Calculated results with some random noise added

| crystal | case | functional | defect-pair binding energy for As_Si(+1) + F_C(+1) → As_Si–F_C(+2) [eV] |
|---|---|---|---|
| 4H-SiC | As on the Si site next to a F_C substitution | approximate HSE06 | 0.86 |